These calculated values have been blurred a little, so none is exact

monoclinic HfO2 in P21/c, oxygen vacancy beside magnesium substituting for hafnium by approximate HSE06 (remark: the host may rearrange around Mg_Hf–v_O(+2)) -> ε(+2/0) above the valence band maximum 1.36 eV